PbCd2S3 in Pmn21, (110) surface by ML-r2SCAN+rVV10 -> ionization potential 5.7 eV
(130) TaSb2N5 surface in Cmcm by ML-DFT-r2SCAN -> ionization potential 5.3 eV
La3Pb2Ge4N11 in P4bm, (110) surface by ML-DFT-r2SCAN -> ionization potential 3.9 eV
(110) Sc3GaO6 surface in Cmc21 by ML-DFT-r2SCAN -> ionization potential 6.4 eV
KLuMnS3 in Cmcm, (023) surface by ML-r2SCAN+rVV10 -> ionization potential 4.4 eV
(20-21) Ba24NiZr5O36 surface in P-3 by ML-DFT-r2SCAN -> ionization potential 3.1 eV
(112) RbLiMnI4 surface in I-4 by ML-r2SCAN+U+rVV10 -> ionization potential 6.3 eV
(010) Al10C9 surface in C222 by ML-DFT-r2SCAN -> ionization potential 4.1 eV
LiMg2GaS4 in I-42m, (310) surface by ML-DFT-r2SCAN -> ionization potential 6.1 eV
(10-10) CsNa2P11 surface in R32 by ML-r2SCAN+rVV10 -> ionization potential 4.4 eV
(20-1) Ca21Mg3N16 surface in C2/m by ML-DFT-r2SCAN -> ionization potential 2.4 eV
Cs2BeSnS4 in C2/c, (110) surface by ML-DFT-r2SCAN -> ionization potential 4.5 eV
(010) Bi2NiInO6 surface in Pc by ML-DFT-r2SCAN -> ionization potential 5.4 eV
(211) Na2MgCdBr6 surface in Fm-3m by ML-r2SCAN+rVV10 -> ionization potential 6.9 eV
(001) WO3 surface in P21/m by ML-DFT-PBEsol -> ionization potential 8.7 eV
(100) Sr4Zr3TiO12 surface in I4mm by ML-r2SCAN+rVV10 -> ionization potential 5.0 eV
Sr3Te2S in I4/mmm, (114) surface by ML-r2SCAN+rVV10 -> ionization potential 4.5 eV
(210) KCaAsWO6 surface in F-43m by ML-DFT-r2SCAN -> ionization potential 4.9 eV
(101) KRbBa2Sb2Te2 surface in P4/nmm by ML-DFT-r2SCAN -> ionization potential 3.0 eV
(11-1) Ba3Sb2P4 surface in P-1 by ML-r2SCAN+rVV10 -> ionization potential 3.4 eV
(10-12) layered hexagonal MgMoN2 surface by ML-DFT-r2SCAN -> ionization potential 4.0 eV
(001) ZnCN2 surface in I-4m2 by ML-DFT-r2SCAN -> ionization potential 5.8 eV
(111) Cs2LiPO4 surface in F-43m by ML-DFT-r2SCAN -> ionization potential 3.8 eV
(110) Li2Mo2O7 surface in C2/m by ML-DFT-r2SCAN -> ionization potential 8.2 eV